Rough figures, taken from calculations and perturbed at random.

For a Li atom occupying a Ga lattice site paired with a Cl atom occupying an O lattice site in β-Ga₂O₃, the E_bind (isolated defects minus complex) for Cl_O (q = +1) + Li_Ga (q = -2) -> (Cl_O–Li_Ga) (q = -1) at the approximate DFT-HSE06 level of theory is 1.72 eV.
The approximate DFT-HSE06 number for the E_bind (isolated defects minus complex) for Fermi energy at the valence band edge of a K interstitial paired with an Al atom occupying a Si lattice site in alpha-quartz SiO₂ (P3₂21) is about 0.4 eV.
The entry for a F atom occupying an O lattice site paired with a C atom occupying an O lattice site in corundum (Al₂O₃) records the approximate PBE0 E_bind (isolated defects minus complex) for C_O (q = -2) + F_O (q = -1) -> (C_O–F_O) (q = -3) as about 0.7 eV.
The approximate PBE0 number for the E_bind (isolated defects minus complex) for Ti_Hf (q = -2) + Liᵢ (q = +1) -> (Ti_Hf–Liᵢ) (q = -1) of a Li interstitial paired with a Ti atom occupying a Hf lattice site in monoclinic HfO₂ (P2₁/c) is 1.28 eV.
Entry for a N atom occupying an O lattice site paired with a Ga atom occupying a Sn lattice site in rutile SnO₂ (P4₂/mnm): approximate DFT-HSE06 E_bind (isolated defects minus complex) for Ga_Sn (q = -1) + N_O (q = 0) -> (Ga_Sn–N_O) (q = -1) = about 0.7 eV.
The entry for Sr on Hf's site next to interstitial F in monoclinic HfO2 (P21/c) (remark: Sr_Hf–F_i(-1) can rearrange into a lower defect; the host may rearrange around Sr_Hf–F_i(-1); Sr_Hf–F_i can rearrange into a lower defect; the host may rearrange around Sr_Hf(0); F_i can rearrange into a lower defect) records the approximate DFT-r2SCAN E_bind (isolated defects minus complex) for Sr_Hf (q = 0) + Fᵢ (q = -1) -> (Sr_Hf–Fᵢ) (q = -1) as about 2.45 eV.
The approximate DFT-HSE06 data give the E_bind (isolated defects minus complex) for Ca_Al (q = +1) + Y_Al (q = 0) -> (Ca_Al–Y_Al) (q = +1) for an Y atom occupying an Al lattice site paired with a Ca atom occupying an Al lattice site in corundum (Al₂O₃) as about 0.2 eV.
The E_bind (isolated defects minus complex) for Al_Ga (q = 0) + Nᵢ (q = +3) -> (Al_Ga–Nᵢ) (q = +3) that approximate DFT-HSE06 assigns to the N self-interstitial paired with an Al atom occupying a Ga lattice site in wurtzite GaN is about -0.03 eV.
With the approximate DFT-HSE06 functional, the E_bind (isolated defects minus complex) for Nb_W (q = -1) + Hᵢ (q = +1) -> (Nb_W–Hᵢ) (q = 0) for a H interstitial paired with a Nb atom occupying a W lattice site in 2H-WSe₂ works out to 0.4 eV.
The approximate DFT-r2SCAN data give the E_bind (isolated defects minus complex) for Al_Si (q = -1) + V_C (q = +2) -> (Al_Si–V_C) (q = +1) for Al on Si's site next to a vacancy of C in 4H-SiC (P63mc) as 1.20 eV.
We consider Sn on Si's site next to interstitial Cu in diamond cubic Si (Fd-3m), for which the approximate DFT-r2SCAN E_bind (isolated defects minus complex) for Sn_Si (q = 0) + Cuᵢ (q = +1) -> (Sn_Si–Cuᵢ) (q = +1) is 0.6 eV.
Evaluating the E_bind (isolated defects minus complex) for N_O (q = 0) + N_O (q = +1) -> (N_O–N_O) (q = +1) for a N atom occupying an O lattice site paired with a N atom occupying an O lattice site in hafnon (HfSiO₄) with approximate PBE0 gives about 2.4 eV.
